Machine-learning estimates, not calculations

- Fd-3m YPt2(100) on I4/mmm WSi2(110): estimated r2SCAN+rVV10 separation work 3.36 J/m^2
- Fm-3m Co(100) on C2/m Nb6C5(110): estimated r2SCAN+rVV10 separation work 3.71 J/m^2
- Ta$_3$AlC$_2$ (0001)/HfW$_2$ (111): estimated r2SCAN+rVV10 separation work 6.72 J/m^2
- MgSe (100)/NaRhO$_2$ (0001): estimated r2SCAN+rVV10 separation work 0.61 J/m^2
- FeRh (110)/V$_2$GaC (0001): estimated r2SCAN+rVV10 separation work 4.79 J/m^2
- TiAl (101)/Pd$_4$Se (110): estimated r2SCAN+rVV10 separation work 4.58 J/m^2
- BaI$_2$ (100)/Cu$_3$TaS$_4$ (100): estimated r2SCAN+rVV10 separation work 0.48 J/m^2
- Au (100)/Cu$_3$NbS$_4$ (100): estimated r2SCAN+rVV10 (remark: this method failed a lab check: work of separation) separation work 1.15 J/m^2
- Im-3m Fe(110) on R-3m KLaO2(0001): estimated r2SCAN+rVV10 (remark: this method failed a lab check: work of separation) separation work 0.51 J/m^2
- δ-NbN (100)/Na$_2$PtO$_2$ (011): estimated r2SCAN+rVV10 (remark: this method failed a lab check: work of separation) separation work 0.8 J/m^2
- Sn(100) on SrSnO3(001) (orthorhombic perovskite structure): estimated r2SCAN+rVV10 (remark: this method failed a lab check: a work of adhesion's change between two substrates) ideal work of separation (W$_{sep}$) 1.17 J/m^2
- P42/mnm IrO2(100) on Pm-3m Ti3AlN(100): estimated r2SCAN+rVV10 separation work 4.73 J/m^2
- ScGe (001)/BeSe (100): estimated r2SCAN+rVV10 (remark: this method failed a lab check: work of separation) separation work 1.32 J/m^2
- Pd (110)/ScPt$_3$ (110): estimated r2SCAN+rVV10 separation work 4.7 J/m^2
- Tl (0001)/VB (101) stack: estimated r2SCAN+rVV10 (remark: this method has passed no lab check, and failed one on pairs that react) ideal work of separation (W$_{sep}$) 1.74 J/m^2
- Ca (111)/B-ended TiB$_2$ (0001) stack: estimated r2SCAN+rVV10 (remark: this method has passed no lab check, and failed one on pairs that react) ideal work of separation (W$_{sep}$) 3.71 J/m^2
- TiSb$_2$ (110)/TaO$_2$ (101): estimated r2SCAN+rVV10 separation work 1.92 J/m^2
- I4/mcm Hf2Si(001) on Fm-3m ZrC(100): estimated r2SCAN+rVV10 separation work 3.65 J/m^2
- Pnnm Pd2B(101) on Pm-3m Rb3AuO(110): estimated r2SCAN+rVV10 (remark: this method failed a lab check: work of separation) separation work 0.89 J/m^2
- TaB$_2$ (10$\bar{1}$1)/HoNiSb (110): estimated r2SCAN+rVV10 (remark: this method failed a lab check: work of separation) separation work 2.35 J/m^2
- I4/mmm Hf3Te2(001) on Fm-3m Co2MnAl(100): estimated r2SCAN+rVV10 separation work 1.26 J/m^2
- I4/m Nb4N5(001) on I4/mcm Zr2Si(001): estimated r2SCAN+rVV10 separation work 3.86 J/m^2
- FeNi$_3$ (110)/K$_2$PtS$_2$ (011): estimated r2SCAN+rVV10 (remark: this method failed a lab check: work of separation) separation work 1.34 J/m^2
- Ta$_2$Se (001)/TaIr$_3$ (100): estimated r2SCAN+rVV10 separation work 1.74 J/m^2